Interstitial H in Ba₂Sr₂GeAs₄ [P2₁/c] was studied in ML-r²SCAN+rVV10 with HSE06 band edges (remark: further charges may be stable), where its charge-state transition level (0/+) referenced to the VBM equals 0.70 eV.

V on Y's site in Y2S3 [Fddd] was studied in ML-r²SCAN with HSE06 band edges (remark: further charges may be stable), where its charge-state transition level (0/+) referenced to the VBM equals 0.85 eV.

Ba on the Se site in Ba₂In₂Se₅ [C2/c] was studied in ML-r²SCAN with HSE06 band edges (remark: further charges may be stable), where its charge-state transition level (0/+) referenced to the VBM equals 1.72 eV.

Within ML-r²SCAN with HSE06 band edges, Co on Sb's site in ScPtSb [F-43m] (remark: further charges may be stable) is found to have a charge-state transition level (0/+) referenced to the VBM of 0.01 eV.

A P-site vacancy in CoP₃ skutterudite was studied in ML-HSE06 (remark: further charges may be stable), where its charge-state transition level (0/+) referenced to the VBM equals 0.01 eV.

An Y-on-Zr substitution in ZrSnSe₄ [I4₁/amd] was studied in ML-HSE06 (remark: further charges may be stable), where its charge-state transition level (0/+) referenced to the VBM equals 0.06 eV.

A Fe substitutional in S [Cmcm] was studied in ML-r²SCAN with HSE06 band edges (remark: further charges may be stable), where its charge-state transition level (0/+) referenced to the VBM equals 0.32 eV.

Te vacancy in MgTe [Fm-3m] was studied in ML-r²SCAN+rVV10 with HSE06 band edges (remark: further charges may be stable), where its charge-state transition level (0/+) referenced to the VBM equals 1.23 eV.

Interstitial H in ErMoO₄F [P2₁/c] was studied in ML-HSE06 (remark: further charges may be stable; 4f levels left out), where its charge-state transition level (0/+) referenced to the VBM equals 3.79 eV.

Within ML-DD-RSH-CAM, a Sb-site vacancy in CsK₂Sb [Fm3̄m] (remark: further charges may be stable) is found to have a charge-state transition level (0/+) referenced to the VBM of 2.05 eV.

Within ML-r²SCAN with HSE06 band edges, Br on S's site in Zn2CdSn3Se3S6 [C2/m] (remark: further charges may be stable) is found to have a charge-state transition level (0/+) referenced to the VBM of 1.44 eV.

Cu on Sn's site in MgCdSn2As4 [I-4] was studied in ML-r²SCAN+rVV10 with HSE06 band edges (remark: further charges may be stable), where its charge-state transition level (0/+) referenced to the VBM equals 0.19 eV.

S on the Hg site in Hg₃SeS₂ [Cc] was studied in ML-r²SCAN with HSE06 band edges (remark: further charges may be stable), where its charge-state transition level (0/+) referenced to the VBM equals 0.23 eV.

Within ML-HSE06, an As-on-Ge substitution in Ge₁₆IF₃₁ [P1] (remark: further charges may be stable) is found to have a charge-state transition level (0/+) referenced to the VBM of 2.42 eV.

Within ML-HSE06, a S-site vacancy in PdS₂ [R3̄m] (remark: further charges may be stable) is found to have a charge-state transition level (0/+) referenced to the VBM of 0.43 eV.

Within ML-r²SCAN+rVV10 with HSE06 band edges, a native Te interstitial in K₄MgBe₇Te₁₀ [P2/m] (remark: further charges may be stable) is found to have a charge-state transition level (0/+) referenced to the VBM of 0.23 eV.